Machine-learning estimates, not calculations

Formula; Symmetry; Case; Theory; Result
diamond cubic Si; Fd-3m; interstitial Cl next to interstitial O; surrogate HSE06; binding energy (positive if they attract) (Cl_i(+1) + O_i(0) → Cl_i–O_i(+1)) 0.72 eV
beta-Ga2O3; C2/m; Ca on Ga's site next to Lu on Ga's site; surrogate HSE06; binding energy (positive if they attract) (Ca_Ga(-1) + Lu_Ga(0) → Ca_Ga–Lu_Ga(-1)) 0.02 eV
alpha-quartz SiO2; -; Si-site Li paired with H at an interstitial site (Li_Si–H_i); ML-estimated HSE06; binding energy (positive if they attract) (between neutral defects) 6.5 eV
alpha-Al2O3; R-3c; P on Al's site next to interstitial Mn; estimated HSE06; binding energy (positive if they attract) (P_Al(-2) + Mn_i(-1) → P_Al–Mn_i(-3)) 2.71 eV
4H-SiC; -; C-site Pd paired with the C vacancy (Pd_C–V_C); ML-predicted HSE06; binding energy (positive if they attract) (Pd_C(-1) + v_C(-1) → Pd_C–v_C(-2)) 2.74 eV
zinc-blende GaSb; F-43m; Ga-site As paired with Mn at an interstitial site (As_Ga–Mn_i); ML-estimated HSE06; binding energy (positive if they attract) (As_Ga(0) + Mn_i(0) → As_Ga–Mn_i(0)) 0.51 eV
zinc-blende ZnSe; F-43m; Zr on Zn's site next to interstitial Mn; ML-HSE06; binding energy (positive if they attract) (Zr_Zn(+2) + Mn_i(+1) → Zr_Zn–Mn_i(+3)) -0.51 eV
alpha-GaN; -; Ga-site Si paired with Ni at an interstitial site (Si_Ga–Ni_i); surrogate HSE06; binding energy (positive if they attract) (Fermi level at the conduction band's bottom) 0.05 eV
monoclinic HfO2; P21/c; C on Hf's site next to Ta on Hf's site; ML-HSE06; binding energy (positive if they attract) (C_Hf(+1) + Ta_Hf(+1) → C_Hf–Ta_Hf(+2)) 0.29 eV
zinc-blende CdTe; F-43m; Ga on Te's site next to N on Te's site; ML-HSE06; binding energy (positive if they attract) (Fermi level at mid-gap) 0.02 eV
anatase TiO2; I41/amd; As on O's site next to Mo on Ti's site; ML-HSE06; binding energy (positive if they attract) (As_O(-1) + Mo_Ti(+1) → As_O–Mo_Ti(0)) 0.42 eV
wurtzite AlN; P6_3mc; N-site C paired with N-site Cl (C_N–Cl_N); estimated HSE06; binding energy (positive if they attract) (C_N(-1) + Cl_N(0) → C_N–Cl_N(-1)) 0.32 eV
beta-Si3N4; P6_3/m; Si-site Hf paired with N-site S (Hf_Si–S_N); ML-estimated HSE06; binding energy (positive if they attract) (Hf_Si(0) + S_N(-1) → Hf_Si–S_N(-1)) 1.28 eV
monoclinic ZrO2; -; Zr-site Ti paired with Zr-site Ti (Ti_Zr–Ti_Zr); estimated HSE06; binding energy (positive if they attract) (between neutral defects) 0.11 eV
InGaZnO4; P2/m; In-site Fe paired with In-site Si (Fe_In–Si_In), alloy in an ordered configuration; ML-HSE06; binding energy (positive if they attract) (between neutral defects) 0.84 eV
hexagonal La2O3; P-3m1; La-site B paired with O-site F (B_La–F_O); estimated HSE06; binding energy (positive if they attract) (B_La(0) + F_O(+1) → B_La–F_O(+1)) 0.46 eV